Calculated results with some random noise added

hafnon (HfSiO₄), vacancy on the hafnium sublattice next to hydrogen at an interstitial site | approximate HSE06 hybrid DFT (remark: v_Hf(-4) may not be converged) | binding energy (positive if they attract) (Fermi level at mid-gap): 2.74 eV
monoclinic HfO₂, barium dopant on a hafnium site next to a titanium dopant on a hafnium site | approximate HSE06 hybrid DFT (remark: the host may rearrange around Ba_Hf–Ti_Hf(0); the host may rearrange around Ba_Hf(0)) | binding energy (positive if they attract) (between neutral defects): 0.8 eV
diamond-cubic Ge (space group Fd-3m), In on Ge's site next to a vacancy of Ge | approximate HSE06 hybrid DFT | binding energy (positive if they attract) (between neutral defects): 1.48 eV
tetragonal SrTiO3 (space group I4/mcm), interstitial H next to interstitial H | approximate HSE06 hybrid DFT (remark: sensitive to the host's soft mode; the perfect host can distort, which the reference lacks) | binding energy (positive if they attract) (between neutral defects): 0.33 eV